Estimates, from a fitted model

The ML-estimated band gap of Zn0.6Ba1.4Cu2Cd2S5 is generally given as 2.8 eV.

The ML-estimated band gap of Mg₂Ge₀.₃₈Si₀.₆₂ is generally given as 1.0 eV.